Formula & Theory & Remark & Density (d) [g/cm3] \\
\hline
amorphous Se60Mg34P6 oxide & ML-r²SCAN+rVV10 & a learned potential made the glass & 3.9 \\
a-W–Zn–O (23.3 at.% W, 3.5 at.% Zn and 73.3 at.% O) & ML-r²SCAN+rVV10 & a learned potential made the glass & 5.4 \\
a-SiTeS (atomic ratio Si:Te:S = 9:67:24) & ML-r²SCAN+rVV10 & a learned potential made the glass & 4.7 \\
amorphous Ta73Y27 oxynitride with 33% N & ML-r²SCAN+rVV10 & a learned potential made the glass & 7.9 \\
TiAlBi amorphous alloy (atomic ratio Ti:Al:Bi = 49:32:19) & ML-r2SCAN & a learned potential made the glass & 5.8 \\
amorphous In18Se3S79 & ML-r²SCAN+rVV10 & a learned potential made the glass & 3.1 \\
a-Ga–Ti–Zr–Si–O (19 at.% Ga, 8.8 at.% Ti, 6.2 at.% Zr, 2.6 at.% Si and 63.5 at.% O) & ML-r²SCAN+rVV10 & a learned potential made the glass & 4.7 \\
CuInB amorphous alloy (atomic ratio Cu:In:B = 85:11:4) & ML-r2SCAN & a learned potential made the glass & 8.5 \\
amorphous Lu40Se31Zr29 oxide & ML-r²SCAN+rVV10 & a learned potential made the glass & 6.5 \\
FeZrGeB amorphous alloy (atomic ratio Fe:Zr:Ge:B = 61:20:5:14) & ML-r2SCAN & a learned potential made the glass & 7.2 \\
a-InSbS (atomic ratio In:Sb:S = 45:6:49) & ML-r²SCAN+rVV10 & a learned potential made the glass & 5.1 \\
a-MgTeS (atomic ratio Mg:Te:S = 17:45:38) & ML-r²SCAN+rVV10 & a learned potential made the glass & 4.4 \\